1. Ba3NaAu4 (Im-3m): ML-r²SCAN vt 1.3 km s⁻¹
2. CdLa6Ge2S14 (P3): ML-r²SCAN vt 2.6 km s⁻¹
3. Al3WTi2 (Cmmm): ML-r²SCAN vt 3.6 km s⁻¹
4. Ga2Pt6Sc3 (Im-3m): ML-r²SCAN vt 2.3 km s⁻¹
5. Ca2CrO7As (Cm): ML-r2SCAN+U vt 3.1 km s⁻¹
6. SrMoFeC (P63mc): ML-r²SCAN vt 2.8 km s⁻¹
7. Ru3CoZn14Al7Ca7 (P4/mmm): ML-r²SCAN vt 2.8 km s⁻¹
8. PtAg12InZn2 (P3m1): ML-r²SCAN vt 1.6 km s⁻¹
9. Cu3Ni2Hf3 (P-62m): ML-r²SCAN vt 2.2 km s⁻¹
10. Ag2As2Te3S (C2): ML-r2SCAN+rVV10 vt 1.4 km s⁻¹
11. Zr2PSe2 (R-3m): ML-r2SCAN+rVV10 vt 2.4 km s⁻¹
12. La2WO6 (C2/c): ML-r²SCAN vt 2.6 km s⁻¹
13. MoV (P63/mmc): ML-r²SCAN vt 3.1 km s⁻¹
14. AlCuDy (Cc): ML-r²SCAN vt 2.5 km s⁻¹
15. FeSc5V6 (Immm): ML-r²SCAN vt 2.9 km s⁻¹
16. TcEr (Pm-3m): ML-r²SCAN vt 1.7 km s⁻¹